Ge–Se–S glass (20 at.% Ge, 20 at.% Se and 60 at.% S) was studied in an ML model of a learned potential, where its density equals 2.7 g/cm³.

Within an ML model of a learned potential, Ge0.27Si0.11As0.2Sb0.11Se0.31 glass is found to have a density of 4.5 g/cm³.

Within an ML model of a learned potential, silicon aluminum titanium oxynitride glass (Al/(Si+Al+Ti) = 0.37, Ti/(Si+Al+Ti) = 0.1, N/(N+O) = 0.32) is found to have a density of 2.8 g/cm³.

Al0.5Sc0.5O1.5 glass was studied in an ML model of a learned potential, where its density equals 3.4 g/cm³.

Within an ML model of a learned potential, amorphous Se87Y13 oxide is found to have a density of 3.8 g/cm³.

Sb0.17Te0.49Se0.34 glass was studied in an ML model of a learned potential, where its density equals 5.5 g/cm³.

Si0.55Y0.37Al0.08O1.775 glass was studied in an ML model of a learned potential, where its density equals 3.4 g/cm³.

Ge0.39As0.28Te0.29Se0.04 glass was studied in an ML model of a learned potential, where its density equals 5.1 g/cm³.

Within an ML model of a learned potential, Ga0.21Ge0.08As0.14Se0.57 glass is found to have a density of 4.5 g/cm³.

Within an ML model of a learned potential, silicon yttrium oxynitride glass (Y/(Si+Y) = 0.3, N/(N+O) = 0.05) is found to have a density of 3.2 g/cm³.

Si0.93Y0.07O1.96 glass was studied in an ML model of a learned potential, where its density equals 2.3 g/cm³.

Within an ML model of a learned potential, Si0.56Y0.38Ti0.06O1.81 glass is found to have a density of 3.5 g/cm³.